Values estimated by a neural network for known or invented materials.

| Compound | Symmetry | System | Method | Remark | Result |
|---|---|---|---|---|---|
| MgZr2WO8 | P-1 | (001) surface | ML-r2SCAN | - | E_vac − E_VBM 7.71 eV |
| Te56Hf17Ge14Sb13 glass | - | - | ML-r²SCAN with HSE06's shift | a learned potential made the glass; this method failed a lab check | estimated optical band gap E_g from the Tauc plot 0.92 eV |
| YAg/ZnS(110) Schottky junction | - | - | ML-r²SCAN with HSE06 band edges | this method failed a lab check | E_c − E_F at the interface 0.85 eV |
| junction between Si1−xGex (x = 0.5) and Si1−xGex (x = 0.125), coherently strained to (001)-oriented Si0.6875Ge0.3125 | - | - | ML-HSE06+SOC | this method failed a lab check | conduction band offset (second layer relative to the first layer) -0.27 eV |
| single-layer Sb2Te3 on a TiTe2 electrode | - | - | ML-r²SCAN+rVV10 with HSE06 band edges | this method failed a lab check | E_c − E_F at the interface 0.39 eV |
| monolayer phosphorene on Ru(0001) | - | - | ML-r²SCAN+rVV10 | - | unrelaxed W_sep 3.80 J/m^2 |
| orthorhombic ZnSb | No. 61 | Sn at the Sb position (Sn_Sb) | ML-HSE06 | further charges may be stable | (0/−1) CTL above the VBM 0.00 eV |
| orthorhombic Ga4CoO7 | No. 63 | - | ML-r²SCAN+U | - | hole effective mass 8.0 m₀ |
| monoclinic Ga3MgNa18SiAs11 | No. 8 | - | ML-HSE06+D3 | - | estimated band-gap energy 1.22 eV |
| SrZnAl2S5 | P21/c | - | ML-HSE06 | - | ε(0) 9.9 |
| GeS | Pnma | Al on Ge's site | ML-HSE06 | further charges may be stable | (0/−1) CTL above the VBM 1.04 eV |
| orthorhombic Nb2Ta2MgNa4Te9 | No. 64 | - | ML-r²SCAN+rVV10 | - | formation energy -0.76 eV/atom |